A fitted model's guesses for possibly hypothetical materials (not first-principles results).

Formula & Space group & Case & Theory & Remark & Result \\
\hline
CsIn(CO3)2 & R-3 & - & ML-r2SCAN+SOC & - & conduction-band spin splitting 0.0 meV \\
Mg$_{6}$Zn$_{2}$Cd$_{4}$Se$_{9}$S$_{3}$ & I$\bar{4}$m2 & - & ML-r2SCAN meta-GGA & - & electron effective mass along [001] 0.212 mₑ \\
Y$_{5}$ScO$_{6}$ & C2/m & - & ML-r2SCAN meta-GGA & - & ε″ (interband, 0.5 eV) 34.9 \\
Mn$_{4}$Ag$_{21}$SbSe$_{4}$S$_{2}$ & C2 & - & ML-r2SCAN meta-GGA & - & mean ε2 over 800–2500 nm (interband only, no Drude term) 20.8 \\
AlSnAsO$_{6}$ & P4$_{2}$nm & - & ML-HSE06 hybrid DFT & - & predicted minimum direct energy gap 3.49 eV \\
TiOS & P4/nmm & - & ML-r2SCAN meta-GGA & - & elastic constant C$_{66}$ 107.0 GPa \\
Pd4Al3 & Pmna & - & ML-r2SCAN meta-GGA & - & DOS(E$_{F}$) (with SOC) 0.335 per eV per atom \\
TbZr$_{2}$CuSi$_{4}$Mo$_{10}$ & P2$_{1}$2$_{1}$2$_{1}$ & - & ML-r2SCAN meta-GGA & - & max. plasma freq. 3.03 eV \\
Sc$_{5}$Sb & Cmmm & - & ML-r2SCAN meta-GGA & - & v$_{t}$ 2.99 km/s \\
bismuth indate (BiInO$_{3}$) & R3c & - & ML-r2SCAN meta-GGA & - & Θ$_{D}$ 261 K \\
Ac2AsH2I & P-3m1 & - & ML-r2SCAN meta-GGA & - & hole eff. mass (ab plane) 0.71 mₑ \\
Eu$_{2}$ZrTl$_{6}$Ru & P$\bar{3}$m1 & - & ML-r2SCAN meta-GGA & - & ε″ (interband, 1.5 eV) 28.8 \\
SnPb2 & I4/mcm & - & ML-r2SCAN meta-GGA & - & ε″ (interband, 5 eV) 2.79 \\
Ge/InAlAs (75% In), coherently strained to (001)-oriented GaAs & - & - & ML-HSE06+SOC & - & predicted bandgap of In$_{0.75}$Al$_{0.25}$As 0.95 eV \\
Nb$_{2}$Pt$_{9}$Zn & P4/mmm & - & ML-r2SCAN meta-GGA & - & ε″ (interband, 2 eV) 36.9 \\
Al2SiO5 & Pnma & Sm on Al's site & ML-r2SCAN with HSE06 band edges & further charges may be stable; 4f levels left out & E$_{c}$ − ε(+/0) 5.93 eV \\